Compound & Space group & Case & Theory & Remark & Result \\
\hline
monoclinic Ca3Mg4Sn7 & C2/m, monoclinic & - & ML-r²SCAN & - & intraband plasma frequency 3.29 eV \\
BaF2 (110) [Fm-3m] with a MgBr2 (0001) [P-3m1] overlayer & - & - & ML-r²SCAN+rVV10 & this method failed a lab check & ideal work of separation 0.17 J/m2 \\
stack with a mixed oxide of gadolinium (75%) and zirconium (25%) between amorphous SiO2 and amorphous HfO2 & - & - & ML-r²SCAN & a learned potential made the glass; this method failed a lab check; the HfO2 is largely crystalline & V_t shift -0.352 V \\
La2In8O15 & P-1 & (001) surface, from the bulk band edges & ML-r²SCAN & - & IP 6.23 eV \\
SrTi0.75Sn0.25O3/PbTiO3 heterostructure, coherently strained to (001)-oriented YSc0.25In0.75O3 & - & - & an ML model of a dielectric-dependent hybrid + spin-orbit coupling & this method failed a lab check & valence band offset of SrSn0.25Ti0.75O3 with respect to PbTiO3 -1.10 eV \\
orthorhombic TaO(BO3) & Pmma, orthorhombic & - & ML-r²SCAN+rVV10 & - & shear elastic modulus 77 GPa \\
tetragonal KNaLaNbO5 & P4/nmm, tetragonal & (0 0 1) surface, from the bulk band edges & ML-r²SCAN & - & IP 4.31 eV \\
orthorhombic Cd4RhTaO8 & Cmmm, orthorhombic & - & ML-r²SCAN & without LO-TO splitting & ω_max(Γ) 776 cm⁻¹ \\
tetragonal BiPdSnGa2 & I-4m2, tetragonal & - & ML-r²SCAN & - & intraband plasma frequency 5.81 eV \\
amorphous Sc0.7Mg0.3O0.82P0.35/1L-MoS2 & - & - & ML-r²SCAN with hybrid band edges & a learned potential made the glass; this method failed a lab check & electron injection barrier 2.33 eV \\
Na4OI2 (001) [I4/mmm] on top of MoTe2 (0001) [P63/mmc] & - & - & ML-r²SCAN+rVV10 with HSE06 band edges & - & valence band offset of Na4OI2 with respect to MoTe2 -0.54 eV \\
SnBi2Te & P4/nmm & - & ML-r²SCAN+rVV10 & - & predicted E_g 0.00 eV \\
Rb4Ir6CCl18 & C2/m & - & ML-HSE & - & predicted E_g 2.76 eV \\
La8PtAs3Te4 & R-3m & (0001) surface & ML-r²SCAN+rVV10 & - & surface energy 1.09 J/m2 \\
tetragonal Sr4CaZr5O15 & P4/mmm, tetragonal & - & ML-G0W0 with spin-orbit coupling & - & predicted E_g 5.44 eV \\
tetragonal TmNi2C2 & I4/mmm, tetragonal & (1 0 3) surface & ML-RPBE & - & E_ad of S using RPBE -1.92 eV \\
a-SiAlYOxNy (Si:Al:Y = 64:32:4, O:N = 83:17) & - & - & an ML model of a learned potential & - & mass density 2.67 g/cm³ \\
Zr3HfC4 & C2/m & (31-1) surface & an ML model of the study of adsorption in HSE06 (starting from r²SCAN+rVV10's structures) & - & O adsorption energy (HSE06) -0.04 eV \\
amorphous Ge21As10Se69 & - & - & ML-HSE & a learned potential made the glass & predicted electronic band gap ignoring tail states 2.37 eV \\
monoclinic TlAl5Po6 & P21/m, monoclinic & - & ML-r²SCAN+rVV10 & - & predicted E_g 1.05 eV \\
La9GaSi5 & Pmn21 & (010) surface & an ML model of the study of adsorption in HSE06 (starting from r²SCAN's structures) & - & H adsorption energy (HSE06) -0.88 eV \\
AlFeSiNiSn2Ru & Cm & (010) surface & ML-r²SCAN & - & surface energy 1.35 J/m2 \\
orthorhombic Tm2IrSn6 & Cmmm, orthorhombic & - & ML-r²SCAN & - & bulk resistivity at room temperature 22.5 micro-ohm cm \\
a-As42Ga6Si31Te21 & - & - & ML-r²SCAN+D3 & a learned potential made the glass & formation energy per atom -0.03 eV/atom \\